Machine-learning estimates, not calculations

According to ML-predicted HSE06, O at an interstitial site with the Y_Hf substitutional defect as its nearest neighbour in polar orthorhombic HfO2 [Pca21] (remark: shallow levels aren't counted) has a transition level above valence band (+2/+1) of 0.52 eV.